Properties predicted by machine learning (not first-principles results).

With an ML model of the study of adsorption in HSE06 (starting from r2SCAN's structures), we obtain for Mo5Nb2Ta5 (20-1) [C2/m, monoclinic] an adsorption energy of O by HSE06 of -2.41 eV.
With an ML model of the study of adsorption in HSE06 (starting from r2SCAN's structures), we obtain for Na2PdSTe (100) [Pc, monoclinic] an adsorption energy of CH3 by HSE06 of 1.39 eV.
With an ML model of the study of adsorption in HSE06 (starting from r2SCAN's structures), we obtain for Al3La2N (11-20) [R-3m, rhombohedral] an adsorption energy of COOH by HSE06 of -1.96 eV.
Calculations on GaZn2 (110) [I4/mmm, tetragonal] with ML-RPBE yield an adsorption energy of O by RPBE of 0.35 eV.
Calculations on CuPd3Y4 (013) [Pmm2, orthorhombic] with ML-RPBE yield an adsorption energy of OH by RPBE of -1.91 eV.
With an ML model of the study of adsorption in HSE06+D4 (starting from r2SCAN+rVV10's structures), we obtain for ordered In2Te0.5S2.5 (100) [P-1, triclinic] an adsorption energy of O by HSE06+D4 of 1.90 eV.
Calculations on O2PZr8 (0001) [P-3m1, trigonal] with ML-RPBE yield an adsorption energy of H by RPBE of -1.04 eV.
Calculations on RuSi2Zn (11-1) [P21/m, monoclinic] with ML-r2SCAN yield an adsorption energy of H by r2SCAN of -0.53 eV.